All values below are estimates from a machine-learned model of what the named method would give, not calculations or measurements. Some random noise has been added.

If ML-predicted r2SCAN is used for the Na/SiGe(110) interface with a substitutional Bi atom (remark: an idealized interface), the resulting bulk-to-interface transfer energy (dopant energy at the best interface site minus that in the semiconductor) is about -1.8 eV.
The entry for interstitial Ni at the Si(001) face beneath a layer of NiGe (remark: an idealized interface) records the ML-predicted r2SCAN segregation energy (minimum dopant energy over interface sites minus its energy within the semiconductor) as -1.2 eV.
For the binding energy (cost of moving the two defects far apart, all species neutral) of Cu at a site normally held by Y and the Au_Y substitutional defect on neighbouring sites in Y2O3, ML-predicted HSE06 yields about 0.78 eV.
Checked the ML-predicted r2SCAN interface segregation energy (lowest-energy interface site minus semiconductor bulk site) for S occupying one Si site at the boundary between SiGe(110) and a film of ErZn12 (remark: an idealized interface) and got -2.5 eV.
Entry for Rh(001) on δ-MoN-type MoN(10-11) with 2.3e14 Mg atoms per square centimetre trapped beneath the film (remark: not checked against measurements): ML-predicted r2SCAN work of separation (relaxed separated slabs minus the joined interface, per unit area, with the impurity on its preferred side) = about 2.9 J/m2.
In this work, the segregation energy (final minus initial energy as the dopant leaves the semiconductor interior for the best interface site) for an interstitial vanadium atom placed at the Hf5Ge3 (Mn5Si3 type)-on-Si(110) interface (remark: an idealized interface) at the ML-predicted r2SCAN level is -2.33 eV.
The ML-predicted r2SCAN+rVV10 relaxed adhesion energy (work per area to split the interface, minimized over which surface keeps the impurity) for a film of Bi(0001) on TaN(10-10) (tungsten carbide structure) with 4.9e14 F atoms per square centimetre at the interface (remark: this method has passed no lab check, and failed one on pairs that react) is about 0.2 J/m².
ML-predicted HSE06 predicts the neutral binding energy (referenced to the two isolated neutral defects, positive if pairing is favoured) for the nearest-neighbour configuration of the P-on-O substitution and Ca at a site normally held by Ge in quartz-type GeO2 to be 5.75 eV.
Within the ML-predicted r2SCAN+rVV10 approximation, the impurity-modified work of separation for Sn(100) on FeB-type TiSi(210) with O at a dose of 1.0e15 cm^-2 where the two meet (remark: this method has passed no lab check, and failed one on pairs that react) takes the value about 0.8 J/m².
